Machine-learning estimates, not calculations

crystal, functional, remark, work of separation [J/m2]
MoN(11-20) on a rhombohedral MoS2(0001) substrate, surrogate r²SCAN+rVV10, this method failed a lab check: work of separation, 1.42
GaP(110) on a NaBr(100) substrate, surrogate r²SCAN+rVV10, -, 0.21
Os(0001) deposited on FeB-type TiSi(210), surrogate r²SCAN+rVV10, "this method has passed no lab check, and failed one on pairs that react", 4.57
MoN(10-11) on a VB2(10-12) substrate, surrogate r²SCAN+rVV10, -, 3.69
P4/mmm TaRu(111) on Fm-3m PtIn2(111), surrogate r²SCAN+rVV10, -, 3.74
Nb5B6(010) on a ScRh3(110) substrate, surrogate r²SCAN+rVV10, -, 5.11
YbPd(111) on a NbAs2(001) substrate, surrogate r²SCAN+rVV10, -, 3
tetragonal GeO2(110) on a SrGeTeO6(0001) substrate, surrogate r²SCAN+rVV10, -, 0.56
Pt(110) on a La2Pd2O5(110) substrate, surrogate r²SCAN+rVV10, this method failed a lab check: work of separation, 2.06
C2/m Ga4GeO8(001) on P4/n SrBr2(001), surrogate r²SCAN+rVV10, -, 0.65
CoSn(0001) on a Li(110) substrate, surrogate r²SCAN+rVV10, -, 2
Pt2B(10-10) on a LiF(100) substrate, surrogate r²SCAN+rVV10, this method failed a lab check: work of separation, 0.52
LaOCl(001) on an InGaO3(11-20) substrate, surrogate r²SCAN+rVV10, -, 0.67
TiIr3(111) on a CdBr2(0001) [4H polytype] substrate, surrogate r²SCAN+rVV10, this method failed a lab check: work of separation, 0.47
ScAl3(110) on a Rb2O(111) substrate, surrogate r²SCAN+rVV10, this method failed a lab check: work of separation, 1.07
Pt2Si(100) on a PrB6(111) substrate, surrogate r²SCAN+rVV10, -, 2.06